Approximate values: calculated results with some random noise added.

Within approximate dielectric-dependent hybrid + spin-orbit coupling, the hole barrier from the first layer into the second for the β-(AlₓGa₁₋ₓ)₂O₃ (x = 0.375)/β-Ga₂O₃ heterojunction on β-Al₀.₇₅Ga₁.₂₅O₃(010) (remark: this method failed a lab check: barrier for holes) comes to about 0.19 eV.
In this work, the hole barrier from the first layer into the second for the PbSnO₃/BaZrₓSn₁₋ₓO₃ (x = 0.75) heterojunction on BaZr₀.₇₅Sn₀.₂₅O₃(001) at the approximate dielectric-dependent hybrid + spin-orbit coupling level is about 0.73 eV.
Approximate r²SCAN transition level above valence band (+3/+2) for a vacancy of O next to a vacancy of Y in cubic Y2O3 (Ia-3) (remark: the host may rearrange around v_O–v_Y(+3); the host may rearrange around v_O–v_Y(+2)): -0.39 eV.
Applied to Ba on Hf's site next to C on O's site in monoclinic HfO2 (P21/c), approximate r²SCAN gives the lowest energy found relative to the nearest pair (charge -4, 4.02 Å apart) as -0.81 eV.
The approximate HSE06 transition level below conduction band (-2/-3) for Zn on Ga's site next to a vacancy of Ga in zinc-blende GaAs (F-43m) (remark: Zn_Ga–v_Ga can rearrange into a lower defect) is about 0.7 eV.
Property: energy relative to the main interface site (in place of Ge, in the second atomic layer of Si0.5Ge0.5); system: Se replacing Ge or Si at the interface between Si₀.₅Ge₀.₅ and the Si(110) substrate (at a coverage of 1.19 × 10¹⁴ atoms cm⁻²) (remark: the alloy is an ordered stand-in); approximate r²SCAN value: 0.07 eV.
Evaluating the segregation energy at the deepest site for Ru with Nb in solid solution (600 K) with approximate r²SCAN gives -0.21 eV.
Turning to the Mg-F pair (Mg_Zn–F_O) in InGaZnO₄ (IGZO) (P2/m, monoclinic, compositionally ordered alloy), the approximate r²SCAN lowest energy found relative to the nearest pair (charge +1, 4.95 Å apart) amounts to about -0.1 eV.
We consider an amorphous Zr₀.₅₀Si₀.₅₀ contact on Si (sample 1) with Ga in place of the Si atom at site 1 in the film (adjacent to 2 Zr and 3 Si), for which the approximate r2SCAN (VASP, relaxed) shift of the electron barrier is about -0.05 eV.
We consider the F-As pair (Fᵢ–As_Si) in zinc-blende Si₀.₅Ge₀.₅ (compositionally ordered alloy) (remark: As_Si–F_i(+2) can rearrange into a lower defect), for which the approximate HSE06 metastable transition level below conduction band (+2/+1) is 0.33 eV.
